Approximate values from a learned model for materials that may not exist (not calculations)

ML-r2SCAN+rVV10 and r2SCAN predicts that trigonal Ag2SrBaAs2 (space group No. 164) has a mean longitudinal optical phonon energy of 19.5 meV.